A fitted model's guesses for materials that may not exist (not first-principles results)

benitoite-type CaKP3O9, migration of the potassium interstitial, ion charge: 1, path: the easiest by ML-r2SCAN on a learned potential's paths => migration barrier 1.1 eV